Estimates for ideal, clean interfaces

formula  theory  remark  work of separation [J/m²]
Hf(10-10) [P6_3/mmc] on Ti(0001) [P6_3/mmc]  ML-predicted r2SCAN+rVV10  -  4.02
Fm-3m Co2FeAl(110) on Pn-3m Ag2O(110)  ML-predicted r2SCAN+rVV10  this method failed a lab check: work of separation  2.67
WSe2(0001) [P6_3/mmc] on CaHBr(001) [P4/nmm]  ML-predicted r2SCAN+rVV10  -  0.23
MnIr(101) [P4/mmm] on ZrB2(11-20) [P6/mmm]  ML-predicted r2SCAN+rVV10  -  4.02